Machine-learning estimates, not calculations

With surrogate r2SCAN+rVV10, we obtain for Fm-3m GeTe(100) on Fm-3m CdO(100) an ideal work of separation of 0.84 J/m^2. Calculations on trigonal La₂O₂S(0001)/orthorhombic Ca₂SiO₄(100) with surrogate r2SCAN+rVV10 yield an ideal work of separation of 0.81 J/m^2. Calculations on orthorhombic IrSi(010)/orthorhombic Rb₂PtS₂(011) with surrogate r2SCAN+rVV10 (remark: this method failed a lab check: work of separation) yield an ideal work of separation of 0.63 J/m^2. Calculations on cubic NbO(100)/L10 NbIr(110) with surrogate r2SCAN+rVV10 yield an ideal work of separation of 4.43 J/m^2. Calculations on the Pb(001)/N-terminated Ta₂N(11−21) interface with surrogate r2SCAN+rVV10 (remark: this method has passed no lab check, and failed one on pairs that react) yield an ideal work of separation of 0.96 J/m^2. With surrogate r2SCAN+rVV10, we obtain for cubic ThN(100)/orthorhombic AlGaN₂(110) [wurtzite (10-10)] (remark: this method failed a lab check: work of separation) an ideal work of separation of 2.06 J/m^2. Calculations on rhombohedral AlF₃(01-12)/orthorhombic antiperovskite Ba₃GeO(010) with surrogate r2SCAN+rVV10 yield an ideal work of separation of 1.05 J/m^2. Calculations on cubic LaMg₂(110)/β-Ta₂N(10-10) with surrogate r2SCAN+rVV10 yield an ideal work of separation of 2.86 J/m^2.